Estimates, from a fitted model

# ML-estimated band gap E_g [eV]; ML-estimated volume modulus [GPa]
Cu2MoS4 (copper(I) tetrathiomolybdate): 1.72, 25
F-43m BAs0.92Sb0.08: 1.71, 140
Ba3Sn0.05Ge0.95S5: 2.91, 40
I-43m Ag3TaS4: 2.39, 30
PrBAs2OsS10: 1.60, 29
Pnma RhNdS3: 1.02, 110
Fe0.3Cd0.7I2: 3.13, 18
EuZr0.6Hf0.4S3: 1.05, 72
W0.97Cr0.03Se2: 1.50, 49
Cu0.3Al1.7Se1.9: 2.13, 51
Sn2SbS1.63Se0.37I3: 1.56, 20
Cs2RbScI6: 3.01, 11
Si3H1.9Se0.1OF12: 6.02, 13
Ag4ZrTe4: 1.22, 33
BaNa1.6Ga0.4SnS4: 2.86, 33
Lu3PO7: 6.33, 160
Ta2Re2WO11: 1.27, 220
Cs4Cu2S11: 1.81, 14
P0.01Zr0.99Se3: 1.14, 41
AlSm3O6: 5.63, 150
Mg3Sb1.57Bi0.43: 0.40, 41
Na3Mg3GaAs4: 1.48, 38
Rb2ZnTe4Sn: 1.24, 16
HoIn3S6: 1.19, 72
Ama2 SnBeSrS4: 2.95, 40
Sb2Se2.8S0.2: 1.16, 29
P-43m Ag3TaSe4: 2.29, 22
Sm0.6Eu1.4CuO4: 1.94, 140
Li2.64Fe0.36N: 1.45, 57
NdK3Si2O7: 5.70, 69
PbZr0.9Ti0.1O3: 3.69, 110
Na2Sc2PbO6: 3.23, 100